Output of a DFT surrogate for known or invented materials

intermetallic LaHfFe₂ (P3m1)
functional: ML-r2SCAN
highest plasma frequency: 3.3 eV

barium yttrium indium telluride Ba₆Y₇In₃Te₈ (P1)
functional: ML-r²SCAN+rVV10
highest plasma frequency: 1.6 eV

Hf2TaC (P21/m)
functional: ML-r2SCAN
highest plasma frequency: 4.7 eV

intermetallic FeRuPt₆ (C2/m)
functional: ML-r2SCAN
highest plasma frequency: 4.0 eV

intermetallic Na₂Sr₁₀ErGa (C2/m)
functional: ML-r2SCAN
highest plasma frequency: 1.8 eV

intermetallic Hf₃Pb₂ (I4/m)
functional: ML-r2SCAN
highest plasma frequency: 3.3 eV

calcium rhodium germanide CaRhGe₄ (Pmma)
functional: ML-r2SCAN
highest plasma frequency: 4.3 eV

intermetallic Ti₄Co₃Ni (Pmmm)
functional: ML-r2SCAN
highest plasma frequency: 4.3 eV